- AlThSi₂ in P6̄m2: ML-r²SCAN interband ε2 (3 eV) 18.4